Task: estimate the ML-r²SCAN+rVV10 result for MgF2 (101) covered by Pt3Sn (111) (remark: this method failed a lab check).
Answer: W_sep 0.49 J/m2